Surrogate-model predictions

{"compound": "zircon, ZrSiO4", "system": "Hf on Si's site next to a vacancy of Si", "method": "ML-HSE06", "remark": "shallow levels aren't counted", "position of the +1/0 level above the VBM [eV]": 0.73}
{"compound": "LiTaO3", "space_group": "R3c", "system": "Cu migration by the interstitial mechanism, rhombohedral, charge 0", "method": "ML-estimated r2SCAN", "migration barrier [eV]": 0.84}
{"compound": "diamond", "system": "silicon on the carbon site paired with a C_i interstitial", "method": "ML-HSE06", "binding energy for Si_C(0) + C_i(0) → Si_C–C_i(0) [eV]": 1.21}
{"compound": "Cu2O", "system": "mobile interstitial Sn in charge state +4, cuprite", "method": "estimated r2SCAN", "migration barrier [eV]": 1.06}